{"compound": "ScRh2Si2", "space_group": "I4/mmm", "system": "(112) surface", "method": "ML-DFT-r2SCAN", "E_ads(H) from r2SCAN [eV]": -0.61}
{"compound": "glassy Zr0.65Si0.28Al0.07O1.96", "method": "ML-r²SCAN+rVV10", "remark": "a learned potential made the glass", "Young's modulus of elasticity [GPa]": 114}
{"compound": "As2OSe2", "space_group": "R3m", "method": "ML-r²SCAN and r²SCAN+rVV10", "total (electronic + ionic) dielectric constant": 155}
{"compound": "CaCoNiSmZn3", "space_group": "Imma", "method": "ML-DFT-r2SCAN", "K0 [GPa]": 76}
{"compound": "Co4Sc3Si4", "space_group": "Immm", "method": "ML-DFT-r2SCAN", "remark": "without LO-TO splitting", "ω_max(Γ) [cm-1]": 429}
{"compound": "GaP(100) covered by Gd2BiO2(001)", "method": "ML-r²SCAN+rVV10", "remark": "this method failed a lab check", "ideal work of separation [J/m^2]": 2.64}
{"compound": "GdMgMn", "space_group": "P-62m", "system": "Mg/Gd site exchange, charge: 0", "method": "ML-DFT-r2SCAN", "E_f (close antisite pair) [eV]": 0.73}
{"compound": "Al6Te2Se4O9", "space_group": "P1", "system": "O migration by the interstitial mechanism, path: the easiest", "method": "ML-r²SCAN+rVV10 on a learned potential's paths", "migration barrier [eV]": 1.00}
{"compound": "B6Ba2O12Sr", "space_group": "R-3", "system": "(10-10) slab", "method": "ML-r²SCAN+rVV10", "VBM depth below vacuum [eV]": 5.96}
{"compound": "Cmc21 Ca3Ti2O7(100) on F-43m InP(110)", "method": "ML-r²SCAN+rVV10 with HSE06 band edges", "VBM of Ca3Ti2O7 relative to InP [eV]": -2.41}
{"compound": "glassy Ge0.1As0.07Sb0.12Te0.71", "method": "ML-DFT-HSE06", "remark": "a learned potential made the glass", "predicted bandgap without tail states [eV]": 1.19}
{"compound": "Hf-terminated orthorhombic perovskite-structured SrHfO3(010) with a Ba(110) overlayer", "method": "ML-r²SCAN+rVV10", "remark": "this method failed a lab check", "ideal work of separation [J/m^2]": 1.46}